Rough figures, taken from calculations and perturbed at random

- Cu, vacancy-assisted diffusion of substitutional Ta on Cu sites: approximate DFT (r2SCAN) migration barrier (in all three dimensions) 0.95 eV
- rhombohedral LaAlO3 (R-3c), interstitial C (C_i) diffusion, rhombohedral, q = +4: approximate DFT (r2SCAN) migration barrier (within the (0 0 1) plane) 2.32 eV
- Ti (P63/mmc), He migration by the interstitial mechanism, hcp: approximate DFT (r2SCAN) migration barrier (in all three dimensions) 0.19 eV
- trigonal La2O3 (P-3m1), interstitial Zn (Zn_i) diffusion, hexagonal, q = 0: approximate hybrid DFT (HSE06) migration barrier (within the (0 0 1) plane) 0.77 eV
- ZnO, interstitial Sn (Sn_i) diffusion, q = +4: approximate hybrid DFT (HSE06) (remark: r2SCAN's barrier changed by +0.32 eV from the smaller supercell to the larger, so it may not be converged in the cell's size; In r2SCAN another form that isn't compact lies up to 0.3 eV below the one that the barrier counts from) migration barrier (within the (0 0 1) plane) 1.75 eV
- GaP, interstitial vanadium diffusion, q = +2, unpaired electrons: 3: approximate hybrid DFT (HSE06) migration barrier (in all three dimensions) 2.17 eV
- cubic Ta (Im-3m), vacancy-assisted diffusion of substitutional Sn on Ta sites, bcc: approximate DFT (r2SCAN) migration barrier (in all three dimensions) 1.1 eV
- LiTaO3 (R3c), Cu migration by the interstitial mechanism, rhombohedral, charge +2, unpaired electrons: 1: approximate hybrid DFT (HSE06) migration barrier (within the (0 0 1) plane) 0.76 eV
- AlAs, vacancy-assisted diffusion of substitutional Sc on Al sites, q = -3: approximate DFT (r2SCAN) migration barrier (in all three dimensions) 2.08 eV
- SiC (F-43m), Sn migration by the vacancy mechanism, 3C, on Si's site, paired with a vacancy of Si, charge -1, unpaired electrons: 1: approximate DFT (r2SCAN) (remark: The final single points moved r2SCAN's barrier by -0.13 eV, so it depends on the k-points, or on which electronic state a run finds; At the lowest form or the saddle a carrier is only weakly bound, and spreads over much of the supercell) migration barrier (in all three dimensions) 4.15 eV
- Al2O3 (C2/m), Sn migration by the interstitial mechanism, θ-phase, charge 0: approximate DFT (r2SCAN) migration barrier (along [0 1 0]) 0.35 eV
- cubic ZrN (Fm-3m), vacancy-assisted diffusion of substitutional Ga on Zr sites, rock-salt: approximate DFT (r2SCAN) (remark: The lowest form has the vacancy as far from the guest as the definition allows, so they may repel, and be kept together only by the definition) migration barrier (in all three dimensions) 3.36 eV
- HfO2 (P21/c), F migration by the vacancy mechanism, monoclinic, on O's site, paired with a vacancy of O, charge +1: approximate DFT (r2SCAN) migration barrier (within the (1 0 0) plane) 3.25 eV
- GeO2 (P3121), Ti migration by the interstitial mechanism, α-quartz, charge +2: approximate hybrid DFT (HSE06) (remark: At the highest saddle the closed shell isn't the lowest electronic state) migration barrier (in all three dimensions) 2.77 eV
- InP, interstitial Mn (Mn_i) diffusion, q = +2, unpaired electrons: 5: approximate hybrid DFT (HSE06) migration barrier (in all three dimensions) 1.15 eV
- cubic BAs (F-43m), vacancy-assisted diffusion of substitutional Fe on B sites, zinc-blende, q = -3, unpaired electrons: 1: approximate DFT (r2SCAN) (remark: If the spin changes on the way, to 3 unpaired electrons, the barrier in r2SCAN could be as low as 2.51 eV; In HSE06 the form with 3 unpaired electrons is 0.38 eV lower, and its own barrier is 2.86 eV; In r2SCAN, in the smaller cell, this record's own spin lies at only 2.30 eV at the highest saddle of the path with 3 unpaired electrons) migration barrier (in all three dimensions) 2.78 eV
- YF3 (Pnma), Ag migration by the interstitial mechanism, orthorhombic, charge +1: approximate hybrid DFT (HSE06) migration barrier (along [0 1 0]) 0.67 eV
- AlN, interstitial Cl (Cl_i) diffusion, q = -1: approximate hybrid DFT (HSE06) (remark: r2SCAN's barrier changed by +0.32 eV from the smaller supercell to the larger, so it may not be converged in the cell's size) migration barrier (within the (0 0 1) plane) 0.98 eV
- Ag, vacancy-assisted diffusion of substitutional Au on Ag sites: approximate DFT (r2SCAN) migration barrier (in all three dimensions) 0.53 eV